Surrogate-model predictions

Within ML-r2SCAN+rVV10, Re(0001) on WB(110) (α-MoB structure) (remark: this method has passed no lab check, and failed one on pairs that react) is found to have an interface separation energy of 4.53 J m⁻².

Within ML-r2SCAN+rVV10, cubic ScPd₃(100) grown on cubic ScAuSn(100) (remark: this method failed a lab check: work of separation) is found to have a work of separation per unit area of 2.82 J m⁻².

face-centered cubic Al(111) grown on cubic Mo₃Ge(111) was studied in ML-r2SCAN+rVV10, where its work of separation per unit area equals 3.84 J m⁻².

Within ML-r2SCAN+rVV10, tetragonal TiH₂(112) grown on zinc-blende BN(110) (remark: this method failed a lab check: work of separation) is found to have a work of separation per unit area of 1.46 J m⁻².

zircon-type HfSiO₄(110) grown on tetragonal CaO₂(001) was studied in ML-r2SCAN+rVV10, where its work of separation per unit area equals 0.57 J m⁻².

hexagonal Ta₂GaC(0001) grown on rhombohedral KErS₂(0001) was studied in ML-r2SCAN+rVV10 (remark: this method failed a lab check: work of separation), where its work of separation per unit area equals 0.46 J m⁻².

trigonal PtSe₂(0001) grown on cubic Li₂Te(111) was studied in ML-r2SCAN+rVV10 (remark: this method failed a lab check: work of separation), where its work of separation per unit area equals 0.37 J m⁻².

Within ML-r2SCAN+rVV10, Fd-3m YRh2(110) on R3c Ag3AsSe3(11-20) (remark: this method failed a lab check: work of separation) is found to have a work of separation per unit area of 2.24 J m⁻².

Within ML-r2SCAN+rVV10, cubic ScPt₃(100) grown on body-centered cubic W(100) is found to have a work of separation per unit area of 5.18 J m⁻².

cubic HfRu(100) grown on orthorhombic ZnSiN₂(010) was studied in ML-r2SCAN+rVV10 (remark: this method failed a lab check: work of separation), where its work of separation per unit area equals 3.28 J m⁻².

Within ML-r2SCAN+rVV10, tetragonal NbP(001) grown on trigonal CdAs₂O₆(101̄2) (remark: this method failed a lab check: work of separation) is found to have a work of separation per unit area of 2.98 J m⁻².

Fm-3m Pt(111) on Pmc21 AlInN2(010) [wurtzite (10-10)] was studied in ML-r2SCAN+rVV10 (remark: this method failed a lab check: work of separation), where its work of separation per unit area equals 2.69 J m⁻².

Within ML-r2SCAN+rVV10, cubic Fe(100) grown on cubic SrMg(100) is found to have a work of separation per unit area of 2.72 J m⁻².

I4/mcm Ta2Ni(110) on Pm-3m RuAl(100) was studied in ML-r2SCAN+rVV10, where its work of separation per unit area equals 6.89 J m⁻².

Within ML-r2SCAN+rVV10, CaF2-type NiSi₂(110) grown on face-centered cubic Rh(100) is found to have a work of separation per unit area of 4.68 J m⁻².

Within ML-r2SCAN+rVV10, CrSi2-type TaGe₂(101̄0) grown on cubic NaBr(110) (remark: this method failed a lab check: work of separation) is found to have a work of separation per unit area of 0.63 J m⁻².